According to ML-r²SCAN+rVV10 shifted to the HSE06 gap, trigonal La2Sc3Rh3Br24 (P3121) has a refractive-index anisotropy at 589 nm of 0.048.

According to ML-r²SCAN+U shifted to the HSE06 gap, Cs2UOCl5 (I4mm) has a refractive-index anisotropy at 589 nm of 0.0170.